Surrogate-model predictions for real and hypothetical materials (not simulated directly)

| formula | symmetry | system | functional | remark | result |
|---|---|---|---|---|---|
| Zn (0001) on a HfO2 (001) (baddeleyite type) substrate | - | - | ML-r²SCAN+rVV10 with HSE06 band edges | - | Schottky barrier height for electrons 1.33 eV |
| film of cubic SrO (100) on trigonal GeO2 (10-10) | - | - | ML-r²SCAN+rVV10 | this method failed a lab check | ideal work of separation 1.94 J/m2 |
| Mo5Si3 on CdTe(110) | - | - | ML-r²SCAN with HSE06 band edges | this method failed a lab check | Schottky barrier height for electrons 0.07 eV |
| film of rhombohedral Sr2NBr (0001) on rhombohedral Al2O3 (01-12) | - | - | ML-r²SCAN+rVV10 | this method failed a lab check | ideal work of separation 0.27 J/m2 |
| RuAl(110) on AlF3(01−12) (rhombohedral trifluoride structure) | - | - | ML-r²SCAN+rVV10 with HSE06 band edges | - | Schottky barrier height for electrons 2.10 eV |
| ScZr2B4N | R3m | - | ML-PBEsol | - | incompressibility 233 GPa |
| Zr3Ge2TeO12 | No. 147 | - | ML-r2SCAN | - | shear modulus 80 GPa |
| Mo7Zr4SeO32 | No. 1 | 300 K | ML-r2SCAN | - | kL (no isotope scattering) 1.14 W/m-K |
| Nb(110) on Ca-ended CaSnO3(010) (orthorhombic perovskite structure) | - | - | ML-r²SCAN+rVV10 with HSE06 band edges | - | Schottky barrier height for electrons -0.04 eV |
| SnO monolayer in contact with AuAl2 (111) | - | - | ML-r²SCAN+rVV10 with HSE06 band edges | this method failed a lab check | Schottky barrier height for electrons 1.62 eV |
| InLiS2 | No. 122 | Sn_In | an ML model of the study of a defect (r²SCAN+rVV10, against HSE06's band edges) | further charges may be stable | ΔHf of the defect at EF = E_VBM + Eg/2 in its most favorable growth limit 0.12 eV |
| InAgBa3 | No. 63 | (132)-oriented surface | an ML model of the study of adsorption in HSE06 (starting from r²SCAN's structures) | - | HSE06 adsorption energy of CO -0.94 eV |
| Mg2CuAu3 | P4332 | (311) surface | ML-r2SCAN | - | DFT-r2SCAN adsorption energy of atomic hydrogen -0.18 eV |
| SnAu2BaTe4 | No. 23 | (010)-oriented surface | ML-r2SCAN | - | E_vac − E_VBM 5.48 eV |
| Zn2Hf4N | No. 227 | (100)-oriented surface | ML-r²SCAN+rVV10 | - | γ_surf 2.37 J/m2 |
| In4SiGeS5 | No. 180 | neutral V_In, In-rich conditions | ML-r2SCAN | - | formation enthalpy 0.64 eV |
| Ag2HgSiSeS3 | Cm | - | ML-r2SCAN | without LO-TO splitting | highest optical phonon frequency at Γ 504 1/cm |
| face-centered cubic Al (100)/monoclinic Ba3As14 (011) interface, fit 2 | - | - | ML-r²SCAN+rVV10 with HSE06 band edges | this method failed a lab check | Schottky barrier height for electrons 0.73 eV |
| glassy As28Se8Si5Te59 | - | - | ML-r²SCAN+D3 | a learned potential made the glass | energy of formation 0.08 eV/atom |
| Cmcm TiSi2(021) on P-3m1 Mg3Nb6O11(01-12) | - | - | ML-r²SCAN+rVV10 with HSE06 band edges | this method failed a lab check | Schottky barrier height for electrons 0.44 eV |
| ZnRhTi2 | No. 123 | - | ML-r2SCAN | - | free-carrier plasma frequency 3.92 eV |
| Ti2ZrO6 | No. 2 | - | ML-r2SCAN | - | incompressibility 165 GPa |
| Ca2VPt2O8 | P4bm | - | ML-r²SCAN+U | without LO-TO splitting | highest optical phonon frequency at Γ 786 1/cm |
| NiInAlRaF10 | No. 160 | (11-20)-oriented surface, from the bulk band edges | ML-r²SCAN+U | - | E_vac − E_VBM 8.69 eV |